Output of a DFT surrogate for known or invented materials (not calculations)

When amorphous As64Sr28Ti8 oxide is calculated with ML-r²SCAN (remark: a learned potential made the glass), the formation energy is -2.34 eV/atom.

We ran ML-DD-RSH-CAM on Zr on Lu's site in LuCuSeS in P3m1 (remark: further charges may be stable) and found that its transition level above valence band (0/-1) is 2.36 eV.

We ran ML-r²SCAN on W₁₈Se₃₅S in P3m1 and found that its shear modulus is 30.6 GPa.

When K3Rb2V5O15 in P-1 is calculated with ML-r²SCAN+U+rVV10, the bulk modulus is 30.1 GPa.

When Sr₄InGa₇C₈ (strontium indium gallium carbide) in P1̄ is calculated with ML-HSE, the estimated band gap is 0.44 eV.

We ran ML-r²SCAN on Tb₃YO₆ (terbium yttrium oxide) in R3̄ (absolute temperature 300 K) and found that its isotopically pure lattice thermal conductivity is 11.6 W/(m K).

When TaPdIr2 in I4/mmm is calculated with ML-r²SCAN, the bulk modulus is 304 GPa.

We ran ML-r²SCAN on AgPF₆ in P4₂/mcm and found that its hole mass is 7.0 m_e.